Estimated by a model fitted to DFT

Q: What does ML-estimated r2SCAN give for Cd on Al moving with a neighbouring V_Al carrying total charge -4 in θ-Al2O3?
A: The energy barrier for diffusion (excluding formation) is 2.44 eV.